Machine-learning estimates for possibly hypothetical materials.

According to ML-HSE06 + SOC, the InAlP (In content 81.25%)/InGaAs (In content 37.5%) heterojunction, strained to InP (001) (remark: this method failed a lab check) has a valence band offset of In0.8125Al0.1875P with respect to In0.375Ga0.625As of -0.53 eV. According to ML-r2SCAN, amorphous Ti52Hf26Ge22 oxide (remark: a learned potential made the glass) has an ε_s of 18.9. At the ML-r2SCAN level, Cr2 Na2 S6 U1 (C2/m) shows an estimated band gap E_g of 0.32 eV. According to an ML model of the study of adsorption in HSE06+D4 (starting from r2SCAN's structures), the (111) surface of Ir3 Sr14 (Fddd) has an energy change on hydrogen adsorption using the HSE06 hybrid functional with Grimme's D4 dispersion of -0.90 eV. At the ML-r2SCAN+rVV10 level, the (0001) surface of In1 S3 Si1 (P-31m) shows a surface energy γ of 0.13 J m⁻². According to ML-r2SCAN+rVV10 on a learned potential's paths, vacancy-mediated Cd self-diffusion in Cd7 Hg1 Se8 (F-43m) (ion charge: 2, path: the easiest) has a migration energy barrier of 0.94 eV. At the ML-r2SCAN+rVV10 level, double-layer WO3 (remark: this method failed a lab check) shows a work of adhesion (W_ad) of 0.423 J m⁻². At the ML-HSE06 + SOC level, the InGaP (In content 50%)/In0.75Al0.25As0.3125P0.6875 heterojunction, strained to In0.25Al0.75As (001) (remark: this method failed a lab check) shows a valence band offset of In0.5Ga0.5P with respect to In0.75Al0.25As0.3125P0.6875 of -0.02 eV. At the ML-r2SCAN+rVV10 with HSE06 band edges level, monolayer ZrNCl on 1T-TaSe2 (remark: this method failed a lab check) shows a Schottky barrier Φ_n of 0.43 eV. At the ML-RPBE level, the (112) surface of Ga1 In1 Sb2 (P-4m2) shows an oxygen adsorption energy calculated with the RPBE functional of 0.81 eV. According to ML-PBEsol+U, O13 P2 W6 (Pmna) has a static dielectric constant ε_0 of 13.4. At the ML-HSE06 + SOC level, Al0.125Ga0.875As/In0.625Al0.375P on Al0.125Ga0.875P(001) (remark: this method failed a lab check) shows a conduction band offset of In0.625Al0.375P with respect to Al0.125Ga0.875As of -0.30 eV. At the ML-r2SCAN+rVV10 level, the (10-10) surface of Hg1 Rb6 S4 (P6_3mc) shows a surface energy γ of 0.33 J m⁻². At the ML-r2SCAN+rVV10 level, double-layer MgSe (remark: this method failed a lab check) shows a work of adhesion (W_ad) of 0.261 J m⁻². According to ML-r2SCAN, without spin-orbit coupling, over all directions, NdAlSe3 (R-3c) has a CBM effective mass of 0.57 m₀. At the ML-r2SCAN+rVV10 with HSE06 band edges level, tetragonal Ta5Ge3(110)/SiC(110) (F-43m) (remark: this method failed a lab check) shows a Schottky barrier Φ_n of 0.58 eV.